Output of a DFT surrogate for possibly hypothetical materials (not first-principles results):

orthorhombic YNi4As2 (space group Cmmm, #65) | ML-DFT (r2SCAN) | spin polarisation of current 25 %